Machine-learning estimates, not calculations

Crystal & Method & Remark & Work of separation [J/m2] \\
\hline
AuSn(10-10) (P63/mmc)/MgGeAs2(001) (I-42d) interface & surrogate r²SCAN+rVV10 & this method failed a lab check: work of separation & 1.29 \\